These calculated values have been blurred a little, so none is exact

crystal; symmetry; system; method; remark; result
silicon; -; complex of Bi replacing a Si atom and Te replacing a Si atom; approximate HSE06; -; energy gain upon Bi_Si(0) + Te_Si(0) → Bi_Si–Te_Si(0) 0.81 eV
quartz (SiO2); P3221; interstitial F next to interstitial H; approximate HSE06; F_i can rearrange into a lower defect; binding energy (positive if they attract) (between neutral defects) 5.69 eV
zinc-blende GaAs; -; O at a site normally held by As paired with one H atom in an interstitial position at nearest-neighbour distance; approximate HSE06; -; charge-conserving binding energy for O_As(+1) + H_i(-1) → O_As–H_i(0) 1.63 eV
InGaZnO4; P2/m; substitutional Si on the Ga site and Sn on the In sublattice on neighbouring sites, an ordered alloy; approximate HSE06; -; binding energy (positive if they attract) (Si_Ga(+1) + Sn_In(+1) → Si_Ga–Sn_In(+2)) -0.47 eV
rutile SnO2; P42/mnm; nearest-neighbor pair of a Zn_Sn substitution and substitutional N on the O sublattice; approximate HSE06; -; reaction energy gain for N_O(0) + Zn_Sn(0) → N_O–Zn_Sn(0) 2.47 eV
HfSiO4; I41/amd; La_Hf-P_Si pair; approximate HSE06; -; binding energy (positive if they attract) (La_Hf(-1) + P_Si(+1) → La_Hf–P_Si(0)) 0.36 eV
fluorite CaF2; -; lanthanum replacing a calcium atom next to a fluorine vacancy; approximate HSE06; -; neutral complex dissociation energy 1.07 eV
monoclinic ZrO2; -; Mg_Zr-F_i complex; approximate HSE06; "Mg_Zr–F_i can rearrange into a lower defect; F_i can rearrange into a lower defect"; binding energy at E_F = mid-gap 0.25 eV
o-HfO2; Pca21; H_i-H_i pair; approximate HSE06; -; binding energy (positive if they attract) (between neutral defects) 2.89 eV
β-Ga2O3; C2/m; Ca_Ga-Ti_Ga complex; approximate HSE06; -; charge-neutral pair binding energy 3.04 eV
4H-SiC; -; B on Si's site next to B on Si's site; approximate HSE06; -; pair binding energy (B_Si(-1) + B_Si(-1) → B_Si–B_Si(-2)) -0.43 eV
zinc-blende SiGe; -; Sn on the Ge sublattice with the O interstitial as its nearest neighbour, an ordered alloy; approximate HSE06; "Sn_Ge–O_i(0) can rearrange into a lower defect; Sn_Ge(0) can rearrange into a lower defect"; binding energy of the complex formed via Sn_Ge(0) + O_i(0) → Sn_Ge–O_i(0) 0.1 eV
corundum (Al2O3); -; Ga in place of one Al atom paired with an O interstitial; approximate HSE06; "some electrons of Ga_Al–O_i(-4) may be the host's own; Ga_Al–O_i(-4) may not be converged; some electrons of Ga_Al(-2) may be the host's own"; binding energy of the -4 complex 0.39 eV
2H-MoS2; -; rhenium atom occupying a molybdenum site beside fluorine in place of one sulfur atom; approximate HSE06; the donor level of Re_Mo is probably too deep; binding energy (positive if they attract) (F_S(0) + Re_Mo(0) → F_S–Re_Mo(0)) 0.73 eV
In0.5Ga0.5As, with In and Ga in alternate (001) planes (the real alloy is mostly random); -; V_As defect next to the In vacancy; approximate HSE06; v_In can rearrange into a lower defect; binding energy (positive if they attract) (v_As(+1) + v_In(-1) → v_As–v_In(0)) 1.74 eV
diamond-cubic Ge; Fd-3m; In on Ge's site next to S on Ge's site; approximate HSE06; -; binding energy (Fermi level at the valence band's top) 1.45 eV